These calculated values have been blurred a little, so none is exact.

With exchange and correlation described by approximate HSE, the 3D migration energy barrier Em for migration of the oxygen interstitial in 3C-silicon carbide (F-43m, neutral) (remark: r2SCAN's barrier changed by +0.33 eV from the smaller supercell to the larger, so it may not be converged in the cell's size) is about 2.88 eV.
Approximate r²SCAN 2D migration barrier in the (0 0 1) plane for migration of the beryllium interstitial in rhombohedral yttrium oxyfluoride (R-3m, +2 charge state): about 0.94 eV.
When Pd migration by the interstitial mechanism in LaAlO3 (R-3c, rhombohedral, charge 0) is treated with approximate r²SCAN, the 3D migration energy barrier Em is about 0.90 eV.
With approximate HSE, the 2D migration barrier in the (0 0 1) plane for migration of the silicon interstitial in rhombohedral yttrium oxyfluoride (R-3m, neutral) (remark: In r2SCAN a form with the displaced host atom further from the guest, or the host further rearranged, lies up to 0.4 eV below the lowest compact form; In r2SCAN the search met a form with two or more host atoms on other elements' sites, 1.7 eV under the path's top) is 0.9 eV.
